# Predictions of a model fitted to DFT for real and hypothetical materials

Mg2Pd2In in R-3m, no. 166
functional: ML-r²SCAN
ħω_p: 6.83 eV

AgSbO2F2 in P21/m, no. 11
functional: ML-r²SCAN
shear elastic modulus: 18.2 GPa